Estimates, from a fitted model

For each compound: ML-estimated band gap [eV]; ML-estimated Debye θ [kelvins]; ML-estimated volume per atom [Å³]; ML-estimated low-frequency dielectric constant; ML-estimated compression modulus [GPa]
Nb₃Ag₃TeSe₆O₂₄ = 2.98, 330, 14.1, 26.9, 45.1
TlYSe₂ = 1.54, 190, 28, 22.6, 42.0
Hg3(OF)2 = 2.69, 150, 15.1, 13.1, 86
Pb₀.₇Sr₀.₃Se = 1.11, 190, 29, 67, 47.5
CsZn3CdInSe6 = 2.16, 200, 27, 9.5, 37.3
Ni0.28Mg0.72H2O2 = 4.49, 600, 7.7, 8.9, 57
Cd₀.₈₄Zn₀.₁₆O = 2.53, 350, 12.5, 18.1, 151
BrCdGdS₂ = 2.78, 210, 25, 15.5, 46.7